P-AuBr(001) with a tetragonal InGaP2(100) [zincblende (110)] overlayer | ML-r²SCAN+rVV10 with HSE06 band edges | valence band offset (InGaP2 relative to AuBr) 0.5 eV
trigonal Sm2O2S(01-11) with a tetragonal AlGaAs2(112) [zincblende (110)] overlayer | ML-r²SCAN+rVV10 with HSE06 band edges (remark: 4f levels left out) | valence band offset (AlGaAs2 relative to Sm2O2S) 1.8 eV
Fm-3m PbSe(100) on R-3m NaTmS2(10-14) | ML-r²SCAN+rVV10 with HSE06 band edges (remark: 4f levels left out) | valence band offset (PbSe relative to NaTmS2) 1.5 eV
P41212 SiO2(001) on P21/c La2Si2O7(001) | ML-r²SCAN+rVV10 with HSE06 band edges | valence band offset (SiO2 relative to La2Si2O7) -1.1 eV